# Estimates from a network trained on simulations for materials that may not exist

| formula | functional | remark | formation energy [eV/atom] |
|---|---|---|---|
| amorphous C91H5La4 at 2.314 g/cm³ | ML-r²SCAN+rVV10 | a learned potential made the glass | 0.45 |